* Sn3O4 (space group Pbam), at 300 K: ML-r2SCAN isotopically pure lattice thermal conductivity 6.1 W m-1 K-1
* Mg8TlGa3Cu4Te16 (space group P-1): ML-r2SCAN κL (avg., isotopically pure, 300 K, r2SCAN-BTE) 1.37 W m-1 K-1